Pt5AsSe3 (space group P21); ML-r2SCAN; reflectance at 633 nm 53.7 %
AlLaPd2Rh2Sc2 (space group #6); ML-r2SCAN; reflectance at 633 nm 51.0 %
MnSb2Ti6 (space group #189); ML-r2SCAN; reflectance at 633 nm 53.0 %
MgGe5Mn (space group P4/mmm); ML-r2SCAN; reflectance at 633 nm 66.7 %
Ir11RuSc12Ta2Zn6 (space group #216); ML-r2SCAN; reflectance at 633 nm 54.5 %
Zr4Rh (space group Pm-3m); ML-r2SCAN; reflectance at 633 nm 63.6 %
GaSbY2 (space group #63); ML-r²SCAN+rVV10; reflectance at 633 nm 42.7 %
N4Ta2Zr3 (space group #194); ML-r2SCAN; reflectance at 633 nm 58.8 %
Mn2Al3 (space group C2/c); ML-r2SCAN; reflectance at 633 nm 57.0 %
InMg5 (space group #65); ML-r2SCAN; reflectance at 633 nm 88.3 %
BaGa6Pd4 (space group #200); ML-r2SCAN; reflectance at 633 nm 63.9 %
Ag2Pt5 (space group #12); ML-r2SCAN; reflectance at 633 nm 72.2 %
Au2MgSc3Y8Zn4 (space group #12); ML-r2SCAN; reflectance at 633 nm 53.5 %
N2SnTi4Zn (space group #187); ML-r2SCAN; reflectance at 633 nm 53.1 %
AsPSb2Ti4 (space group #164); ML-r2SCAN; reflectance at 633 nm 47.3 %
Pt3Sc (space group #221); ML-r2SCAN; reflectance at 633 nm 52.5 %
SrP15 (space group P-1); ML-r²SCAN+rVV10; reflectance at 633 nm 33.3 %
CoCuTe4 (space group C2/m); ML-r²SCAN+rVV10; reflectance at 633 nm 62.9 %
OP2Zr3 (space group #194); ML-r²SCAN+rVV10; reflectance at 633 nm 63.2 %
Al2AuPt (space group #99); ML-r2SCAN; reflectance at 633 nm 54.4 %
Bi4SnZr5 (space group #87); ML-r²SCAN+rVV10; reflectance at 633 nm 48.0 %
Ga3La5Rh (space group #193); ML-r2SCAN; reflectance at 633 nm 56.1 %
Bi5Hf2Mg5 (space group #81); ML-r2SCAN; reflectance at 633 nm 47.3 %
La2PdC2 (space group P4mm); ML-r2SCAN; reflectance at 633 nm 42.1 %
Mo2TaZr (space group #44); ML-r2SCAN; reflectance at 633 nm 59.3 %
Ca2Ga3HfMg4 (space group #115); ML-r2SCAN; reflectance at 633 nm 57.9 %
CLa6O5 (space group #12); ML-r2SCAN; reflectance at 633 nm 48.1 %
YIr3Ga (space group P4mm); ML-r2SCAN; reflectance at 633 nm 59.7 %
Ba2Au3AlBi4 (space group P-4m2); ML-r²SCAN+rVV10; reflectance at 633 nm 52.2 %
Bi4GaY5 (space group #123); ML-r2SCAN; reflectance at 633 nm 42.9 %
RhScSi (space group #216); ML-r2SCAN; reflectance at 633 nm 40.9 %
Zr5CdPb3 (space group P63/mcm); ML-r2SCAN; reflectance at 633 nm 50.0 %